Surrogate-model predictions for materials that may not exist (not simulated directly)

Crystal & Symmetry & Case & Method & Remark & Result \\
\hline
a-Al$_{0.56}$Zr$_{0.37}$La$_{0.07}$O$_{1.69}$ & - & - & ML-r²SCAN+rVV10 & a learned potential made the glass & energy of formation -3.45 eV atom⁻¹ \\
C3H10CdNO7P & Cc, no. 9 & - & ML-r²SCAN+rVV10 & - & heat of formation -1.00 eV atom⁻¹ \\
BeAl$_{2}$SiN$_{4}$ & I-42m & - & ML-r²SCAN & - & total (electronic + ionic) dielectric constant 8.4 \\
Zr3Ti2Al4Au4 & Fm-3m & - & ML-PBEsol & - & predicted E$_{g}$ 0.00 eV \\
lanthanum calcium oxyborate & Cm & hafnium substitutional on boron, growth conditions most conducive to defect formation & ML-r²SCAN with HSE06 band edges & further charges may be stable & formation energy ΔE$_{f}$ with the Fermi level at the center of the bandgap 0.95 eV \\
a-Bi$_{0.69}$Si$_{0.19}$Ba$_{0.12}$O$_{1.54}$ & - & - & ML-r²SCAN & a learned potential made the glass & ε(0) 20.0 \\
acetamide (C$_{2}$H$_{5}$NO) & R3c & - & ML-HSE06 & - & predicted E$_{g}$ 6.62 eV \\
Sn$_{3}$Ir$_{8}$ & C2/m & (3 1 -2) surface plane & ML-r²SCAN+rVV10 & - & E$_{surf}$ 2.01 J/m² \\
Ca$_{5}$Lu$_{6}$O$_{14}$ & Cmc2$_{1}$ & (1 1 1) surface plane & ML-r²SCAN & - & ionization potential (IP) 4.81 eV \\
MgNi2IrO6 & R3 & - & ML-r²SCAN+U & - & predicted E$_{g}$ 0.17 eV \\
inverse spinel zinc orthostannate & P4$_{1}$22 & (1 0 0) surface plane & ML-r²SCAN & - & E$_{surf}$ 1.26 J/m² \\
amorphous Ag32Se62S6 & - & - & ML-r²SCAN & a learned potential made the glass & ε(0) 21.1 \\
NiV$_{4}$ & R-3m & - & ML-r²SCAN & - & Drude plasma energy ħΩ_p 3.46 eV \\
barium triselenide & P-42$_{1}$m & neutral selenium vacancy defect, at the Se-rich extreme & ML-r²SCAN+rVV10 & - & formation energy 0.97 eV \\
Sm2Fe17N3 & R-3m & (01-12) surface & ML-r²SCAN & - & work function φ 3.75 eV \\
InCrO$_{4}$(OH) & P2$_{1}$/c & - & ML-r²SCAN & without LO-TO splitting & highest-frequency Γ mode without LO–TO splitting 3532 cm-1 \\